Surrogate-model predictions

ML-DFT-r2SCAN predicts that the RhRu$_6$ (10$\bar{1}$0) surface [P6$_3$/m] has a γ$_{surf}$ of 3.0 J/m².